Surrogate-model predictions

Cu2O [Pn-3m], interstitial S diffusion, cuprite, charge 0 by estimated r2SCAN => activation energy for migration 0.51 eV
Al2O3 [C2/m], interstitial C atom, q = 0, θ-phase by ML-predicted r2SCAN => migration barrier 1.36 eV
LiTaO3 [R3c], silicon hopping via vacancies, rhombohedral, on O's site, paired with a vacancy of O, charge 0 by ML-predicted r2SCAN => migration energy 2.67 eV
SiC [F-43m], Cu_Si + V_Si complex in charge state +1, 3C by ML-estimated r2SCAN => migration barrier 4.48 eV
SiO2 [P3221], migration of interstitial Br, α-quartz, charge +3 by ML-estimated HSE06 => rate-limiting migration barrier 0.84 eV
wurtzite BeO, Ga interstitial [+1] by ML-estimated r2SCAN => energy barrier for diffusion (excluding formation) 0.87 eV
bulk hexagonal BN, Co atom at an interstitial site, q = -1 by surrogate r2SCAN => activation energy for migration 0.17 eV
ZnSe [F-43m], Hf migration by the interstitial mechanism, zinc-blende, charge +1 by surrogate HSE06 => migration barrier 1.56 eV
Y2O3, interstitial I atom, q = +3, bixbyite by ML-estimated r2SCAN => migration barrier 1.79 eV
zinc-blende AlAs, Ta on Al moving with a neighbouring V_Al, q = -2 by estimated r2SCAN => diffusion barrier 2.06 eV
zinc-blende BAs, Hf_i with charge +2 by ML-r2SCAN => migration energy 2.34 eV
monoclinic ZrO2, 0 state of Ru atom at an interstitial site by surrogate r2SCAN => long-range migration barrier 2.51 eV
ZnTe [F-43m], interstitial Nb diffusion, zinc-blende, charge +2 by ML-predicted r2SCAN => diffusion barrier 1.55 eV
YF3 [Pnma], Se migration by the interstitial mechanism, orthorhombic, charge +6 by ML-predicted r2SCAN => hopping barrier for long-range diffusion 2.67 eV
HfO2 [Pca21], interstitially diffusing Sc in charge state +3, polar orthorhombic by ML-estimated r2SCAN => migration barrier 2.52 eV
bulk 2H-Se2W, vanadium interstitial migration, charge state 0 by ML-predicted r2SCAN => migration barrier 1.39 eV
SiGe, ordered as zinc blende (the real alloy is random), La in interstitial configuration carrying total charge +3 by estimated HSE06 => migration enthalpy 1.85 eV
germanium, Au_Ge bound to a nearest-neighbour Ge vacancy [+1] by estimated r2SCAN => migration barrier 0.91 eV
C, Ti_C with a neighbouring V_C with charge 0, diamond-cubic by ML-r2SCAN => diffusion barrier 7.52 eV
TiN, Si_N bound to a nearest-neighbour N vacancy, rock-salt by estimated r2SCAN => long-range migration barrier 4 eV
HfZrO4, N on interstitial sites [+5], ordered ferroelectric by ML-r2SCAN => long-range migration barrier 1.13 eV
AlN, Na on the Al site paired with a Al vacancy in charge state -5, wurtzite by surrogate r2SCAN => hopping barrier for long-range diffusion 2.55 eV
Pt [Fm-3m], Zr hopping via vacancies, fcc, on Pt's site, paired with a vacancy of Pt by surrogate r2SCAN => kinetic barrier to long-range diffusion 1.57 eV
SnO [P4/nmm], migration of interstitial W, tetragonal, charge 0 by ML-estimated r2SCAN => kinetic barrier to long-range diffusion 1.27 eV
garnet Y3Al5O12, Se interstitial with charge 0 by surrogate r2SCAN => migration energy 0.75 eV
CdTe, Ge on Cd moving with a neighbouring V_Cd, q = -2, zinc-blende by ML-predicted r2SCAN => activation energy for migration 1.52 eV
TaN [P-6m2], Te on the Ta site paired with a Ta vacancy, WC-type by estimated r2SCAN => diffusion barrier 3.68 eV
CoSi2, Li_Si + V_Si complex, fluorite-type by surrogate r2SCAN => migration barrier 1.67 eV
GeO2, diffusing C interstitials [0], rutile by estimated r2SCAN => migration barrier 1.69 eV
wurtzite ZnO, Ru in interstitial configuration [+1] by surrogate r2SCAN => kinetic barrier to long-range diffusion 0.91 eV